Estimated by a model fitted to DFT

monoclinic ZrO2, oxygen atom occupying a zirconium site beside carbon at an oxygen site / surrogate HSE06 / binding energy (positive if they attract) (C_O(-2) + O_Zr(-2) → C_O–O_Zr(-4)) 1.08 eV
β-Si3N4, Be on the Si site paired with Be substituting for Si / ML-predicted HSE06 (remark: shallow levels aren't counted) / 0/-1 ionization level above the VBM 0.84 eV
monoclinic HfO2, single Na interstitial paired with the F interstitial at nearest-neighbour distance / estimated HSE06 / fixed-charge binding energy (q = 0) 0.67 eV
ZB GaAs, Na interstitial beside a V_Ga vacancy / ML-estimated HSE06 (remark: shallow levels aren't counted) / thermodynamic 0/-1 level above the valence band 0.1 eV
SiC [F-43m], Si-site Cl with an adjacent Si vacancy with charge +1, 3C / ML-estimated r2SCAN / energy barrier for diffusion (excluding formation) 5.49 eV
HfZrO4 [Pc], nearest-neighbor pair of a K interstitial and a missing O atom, an ordered alloy / ML-predicted HSE06 (remark: shallow levels aren't counted) / (-1/-2) level measured from the valence band maximum 5.48 eV
bulk hexagonal BN, Ge on B's site next to interstitial Be / estimated HSE06 / binding energy with the Fermi level at mid-gap 2.53 eV
alpha-quartz SiO2 [P3221], nearest-neighbor pair of a N interstitial and substitutional S on the O sublattice / ML-estimated HSE06 / pair binding energy (S_O(0) + N_i(-1) → S_O–N_i(-1)) 0.39 eV
Si, Si-site Co with an adjacent Si vacancy in the +2 charge state, diamond-cubic / surrogate r2SCAN / migration enthalpy 1.45 eV
alpha-GaN, first-neighbour pair formed by one Y atom in place of a host Ga atom and N at an interstitial site / ML-estimated HSE06 / Fermi-level-dependent binding energy at the conduction band's bottom 0.52 eV
wurtzite ZnO, substitutional Sn on the Zn site and one Zn atom in an interstitial position side by side / ML-predicted HSE06 / binding energy for Sn_Zn(+1) + Zn_i(+2) + e⁻ → Sn_Zn–Zn_i(+2) 0.05 eV
GaP [F-43m], La on the Ga site paired with a Ga vacancy with charge -3, zinc-blende / surrogate HSE06 / migration barrier 2.51 eV
InGaZnO4 [P2/m], Na on Ga's site next to Sc on Ga's site, an ordered alloy / surrogate HSE06 / pair binding energy at total charge -2 0.02 eV
α-Al2O3 [R-3c], Ag_Al-Ti_Al complex / ML-HSE06 / binding energy (positive if they attract) (Fermi level at the conduction band's bottom) -0.71 eV
CdTe [F-43m], Ge_Cd–V_Cd pair, q = -2, zinc-blende / ML-predicted HSE06 / rate-limiting migration barrier 1.62 eV
bixbyite In2O3 [Ia-3], complex of an Ag atom occupying an In site and N substituting for O / ML-estimated HSE06 / association energy for Ag_In(-2) + N_O(+2) → Ag_In–N_O(0) 2.46 eV
tetragonal SrTiO3, interstitial As carrying total charge +3 / ML-estimated r2SCAN / migration barrier 1.13 eV
ZnTe [F-43m], interstitial beryllium diffusion, zinc-blende, charge +2 / surrogate HSE06 / rate-limiting migration barrier 0.59 eV
diamond (C), first-neighbour pair formed by a single Be atom replacing C and a single Cr interstitial / surrogate HSE06 / binding energy for all-neutral constituents 7.97 eV
Ga2O3 [C2/m], He in interstitial configuration, q = 0, β-phase / surrogate HSE06 / hopping barrier for long-range diffusion 0.44 eV
zinc-blende InP, nearest-neighbour configuration of Sr on the In sublattice and the Fe_i defect / ML-predicted HSE06 / defect-pair binding energy for Sr_In(-1) + Fe_i(+2) → Sr_In–Fe_i(+1) 0.93 eV
diamond-cubic Ge, Mn atom occupying a Ge site paired with a Na atom at an interstitial site / ML-predicted HSE06 (remark: shallow levels aren't counted) / energy of the +1/0 transition below the conduction band bottom 0.48 eV
zinc-blende GaSb, F on the Sb site paired with an extra, interstitial N atom / ML-HSE06 / energy gain upon F_Sb(+2) + N_i(-1) → F_Sb–N_i(+1) 1.66 eV
wurtzite AlN [P63mc], C on N's site next to Na on Al's site / ML-predicted HSE06 / complex binding energy for total charge -1 1.2 eV